Surrogate-model predictions

ML-HSE predicts that the F_{O}–P_{Ti} complex in rutile TiO₂ has a binding energy (positive if they attract) (Fermi level at the host's own trapped hole's level) of 0.12 eV. ML-HSE predicts that P on O's site next to interstitial O in bixbyite In2O3 (Ia-3) has a binding energy (positive if they attract) (Fermi level at the conduction band's bottom) of 1.12 eV. ML-predicted HSE predicts that C on S's site next to Si on Mo's site in 2H-MoS2 (P63/mmc) has a binding energy (positive if they attract) (between neutral defects) of 0.81 eV. ML-estimated HSE predicts that the In_{La}–P_{La} complex in hexagonal La₂O₃ has a binding energy (positive if they attract) (Fermi level at mid-gap) of 0.47 eV. estimated HSE predicts that the Ba_{Zr}–Niᵢ complex in baddeleyite (ZrO₂) has a binding energy (positive if they attract) (between neutral defects) of 3.56 eV. ML-estimated HSE gives the Ge_{Si}–In_{C} complex in 4H-SiC a binding energy (positive if they attract) (between neutral defects) of 0.06 eV. surrogate HSE predicts that Sn on B's site next to W on B's site in BN (F-43m) has a binding energy (positive if they attract) (Sn_B(+1) + W_B(+1) → Sn_B–W_B(+2)) of -0.48 eV. surrogate HSE predicts that a vacancy of Hf next to interstitial vanadium (V, which isn't a vacancy) in HfO2 (Pca21) has a binding energy (positive if they attract) (Fermi level at the host's own trapped hole's level) of 2.36 eV. ML-predicted HSE gives the Be_{Zr}–Ti_{Hf} complex in HfZrO₄ (Pc) (an ordered alloy) a binding energy (positive if they attract) (between neutral defects) of 0.44 eV. estimated HSE predicts that interstitial Cu next to interstitial Fe in α-Al2O3 (R-3c) has a binding energy (positive if they attract) (Cu_i(+2) + Fe_i(+3) → Cu_i–Fe_i(+5)) of -1.53 eV. ML-estimated HSE gives the Ca_{Cd}–Coᵢ complex in zinc-blende CdTe a binding energy (positive if they attract) (Ca_Cd(0) + Co_i(+2) → Ca_Cd–Co_i(+2)) of 0.11 eV. ML-estimated HSE gives a defect pair of the nickel interstitial and the vanadium interstitial in monoclinic Ga₂O₃ a binding energy (positive if they attract) (Ni_i(0) + vanadium_i(+1) → Ni_i–vanadium_i(+1)) of 0.42 eV. estimated HSE gives the Y_{Si}–V_{O} complex in Si₂N₂O (Cmc2₁) a binding energy (positive if they attract) (between neutral defects) of 2.65 eV. ML-predicted HSE predicts that the Ti_{Zn}–Nᵢ complex in ZnTe (F4̄3m) has a binding energy (positive if they attract) (between neutral defects) of 1.1 eV. ML-estimated HSE gives the Si_{Ga}–Nᵢ complex in InGaZnO₄ (P2/m) (an ordered alloy) a binding energy (positive if they attract) (Si_Ga(+1) + N_i(-1) → Si_Ga–N_i(0)) of 0.85 eV. ML-HSE predicts that the Au_{C}–S_{C} complex in cubic diamond (C) has a binding energy (positive if they attract) (Au_C(-2) + S_C(0) → Au_C–S_C(-2)) of 4.41 eV. ML-HSE predicts that interstitial Cr next to interstitial K in alpha-quartz SiO2 (P3221) has a binding energy (positive if they attract) (Cr_i(+2) + K_i(+1) → Cr_i–K_i(+3)) of -1.42 eV. ML-estimated HSE predicts that the Cu_{Ga}–Oᵢ complex in α-GaN has a binding energy (positive if they attract) (Cu_Ga(0) + O_i(+1) → Cu_Ga–O_i(+1)) of 0.95 eV. ML-HSE predicts that the N_{As}–Hᵢ complex in zinc-blende BAs has a binding energy (positive if they attract) (N_As(0) + H_i(-1) → N_As–H_i(-1)) of 1.64 eV. ML-predicted HSE gives the Mg_{Ga}–P_{Ga} complex in zinc-blende GaSb a binding energy (positive if they attract) (Mg_Ga(-1) + P_Ga(+2) → Mg_Ga–P_Ga(+1)) of 0.52 eV. ML-estimated HSE predicts that the V_{As}–Liᵢ complex in zinc-blende GaAs has a binding energy (positive if they attract) (v_As(-1) + Li_i(+1) → v_As–Li_i(0)) of 0.77 eV. ML-HSE gives the Al_{Si}–Be_{Si} complex in beta-Si₃N₄ a binding energy (positive if they attract) (Al_Si(0) + Be_Si(-1) → Al_Si–Be_Si(-1)) of 0.59 eV. surrogate HSE gives a defect pair of yttrium incorporated on the titanium sublattice and the vanadium interstitial in tetragonal SrTiO₃ (I4/mcm) a binding energy (positive if they attract) (between neutral defects) of 2.8 eV. ML-predicted HSE predicts that a pair made of the Li interstitial and Re substituting for Sn in rutile tin dioxide has a binding energy (positive if they attract) (Fermi level at mid-gap) of -0.94 eV.